Pt$_{3}$Ti gate electrode on a-SiO$_{2}$ by ML-r2SCAN (remark: a learned potential made the glass) => unrelaxed work of separation 0.66 J/m²
W$_{3}$Nb gate electrode on a-Al$_{2}$O$_{3}$, with 7 interfacial O atoms per nm² by ML-r2SCAN (remark: a learned potential made the glass) => unrelaxed work of separation 2.03 J/m²
Mn$_{3}$Pd gate electrode on a-HfO$_{2}$ by ML-r2SCAN (remark: a learned potential made the glass) => unrelaxed work of separation 1.84 J/m²
crystalline Al$_{3}$Mo gate electrode on a-ZrO$_{2}$ by ML-r2SCAN (remark: a learned potential made the glass) => unrelaxed work of separation 2.09 J/m²
largely disordered BaMo gate electrode on a-HfO$_{2}$, with 7 interfacial O atoms per nm² by ML-r2SCAN (remark: a learned potential made the glass) => unrelaxed work of separation 2.71 J/m²
crystalline Mn$_{3}$ZrN$_{4}$ gate electrode on a-ZrO$_{2}$, with 4.5 interfacial O atoms per nm² by ML-r2SCAN (remark: a learned potential made the glass) => unrelaxed work of separation 3.95 J/m²
IrPt on amorphous Al2O3 with 2 O/nm² between them by ML-r2SCAN (remark: a learned potential made the glass) => unrelaxed work of separation 1.54 J/m²
crystalline Ti$_{3}$TaC$_{4}$ gate electrode on a-Al$_{2}$O$_{3}$, with 4.5 interfacial O atoms per nm² by ML-r2SCAN (remark: a learned potential made the glass) => unrelaxed work of separation 2.59 J/m²
crystalline AlV gate electrode on a-ZrO$_{2}$ by ML-r2SCAN (remark: a learned potential made the glass) => unrelaxed work of separation 2.78 J/m²
largely disordered Rh3Os on amorphous Al2O3 with 4.5 O/nm² between them by ML-r2SCAN (remark: a learned potential made the glass) => unrelaxed work of separation 1.60 J/m²
crystalline W3VN4 on amorphous HfO2 with 7 O/nm² between them by ML-r2SCAN (remark: a learned potential made the glass) => unrelaxed work of separation 3.88 J/m²
crystalline Be$_{3}$Sr gate electrode on a-ZrO$_{2}$, with 7 interfacial O atoms per nm² by ML-r2SCAN (remark: a learned potential made the glass) => unrelaxed work of separation 3.19 J/m²
PtAg gate electrode on a-ZrO$_{2}$ by ML-r2SCAN (remark: a learned potential made the glass) => unrelaxed work of separation 0.83 J/m²
HfRu gate electrode on a-Al$_{2}$O$_{3}$ by ML-r2SCAN (remark: a learned potential made the glass) => unrelaxed work of separation 2.98 J/m²
Al$_{3}$W gate electrode on a-HfSiO$_{4}$, with 4.5 interfacial O atoms per nm² by ML-r2SCAN (remark: a learned potential made the glass) => unrelaxed work of separation 1.60 J/m²
crystalline Hf$_{3}$Nb gate electrode on a-Al$_{2}$O$_{3}$, with 4.5 interfacial O atoms per nm² by ML-r2SCAN (remark: a learned potential made the glass) => unrelaxed work of separation 2.73 J/m²
CrCo gate electrode on a-ZrO$_{2}$ by ML-r2SCAN (remark: a learned potential made the glass) => unrelaxed work of separation 2.73 J/m²
crystalline Pt$_{3}$Pb gate electrode on a-Al$_{2}$O$_{3}$ by ML-r2SCAN (remark: a learned potential made the glass) => unrelaxed work of separation 0.78 J/m²
HfPd on amorphous HfSiO4 by ML-r2SCAN (remark: a learned potential made the glass) => unrelaxed work of separation 2.22 J/m²
Re$_{3}$Mo gate electrode on a-HfO$_{2}$ by ML-r2SCAN (remark: a learned potential made the glass) => unrelaxed work of separation 2.83 J/m²
crystalline TaZrO$_{2}$ gate electrode on a-HfSiO$_{4}$, with 7 interfacial O atoms per nm² by ML-r2SCAN (remark: a learned potential made the glass) => unrelaxed work of separation 2.91 J/m²
crystalline Nb3TiN4 on amorphous HfO2 by ML-r2SCAN (remark: a learned potential made the glass) => unrelaxed work of separation 1.95 J/m²
largely disordered BaW gate electrode on a-HfO$_{2}$, with 2 interfacial O atoms per nm² by ML-r2SCAN (remark: a learned potential made the glass) => unrelaxed work of separation 2.66 J/m²
Ba$_{3}$Au gate electrode on a-HfO$_{2}$ by ML-r2SCAN (remark: a learned potential made the glass) => unrelaxed work of separation 2.20 J/m²